1. Cu<sub>11</sub>ZnGa<sub>4</sub> (space group Pnma): ML-DFT-r2SCAN ω<sub>p</sub> 7.20 eV
2. Ca<sub>2</sub>PdCl<sub>6</sub> (space group Cmce): ML-DFT-r2SCAN m<sub>h</sub>* 4.1 m₀
3. fluorite-type uranium dinitride (110) with a cubic MgAg(110) overlayer: ML-r2SCAN+rVV10 with HSE06 band edges (remark: this method failed a lab check) Φ<sub>Bn</sub> 0.32 eV
4. K3Cu3SbAs (space group P21): ML-r2SCAN+rVV10 m<sub>h</sub>* 1.48 m₀
5. Al<sub>4</sub>CdGeTeP<sub>4</sub>Se<sub>2</sub> (space group Cmcm): ML-r2SCAN+rVV10 E<sub>f</sub> -0.59 eV/atom
6. BaV<sub>2</sub>O<sub>6</sub> (space group Pbcn): ML-DFT-HSE06 E<sub>f</sub> -2.67 eV/atom
7. Si<sub>0.66</sub>Nb<sub>0.34</sub>O<sub>1.2</sub>N<sub>0.646</sub> glass: ML-r2SCAN+rVV10 (remark: a learned potential made the glass) ΔE<sub>f</sub> -2.18 eV/atom
8. Ra2SiO4 (space group P213): ML-r2SCAN+rVV10 modulus of rigidity 28.3 GPa
9. In<sub>31</sub>Se<sub>35</sub>S<sub>34</sub> glass: ML-r2SCAN+rVV10 (remark: a learned potential made the glass) ΔE<sub>f</sub> -0.47 eV/atom
10. Cu6B3CN4 (space group P4mm): ML-r2SCAN+rVV10 estimated VBM–CBM gap 0.00 eV
11. Nd4InSiC7N13 (space group P-1): ML-DFT-r2SCAN (remark: without LO-TO splitting) highest-frequency Γ mode without LO–TO splitting 2212 cm-1
12. CuMgCsSb<sub>3</sub> (space group C222<sub>1</sub>): ML-DFT-HSE06 estimated VBM–CBM gap 0.14 eV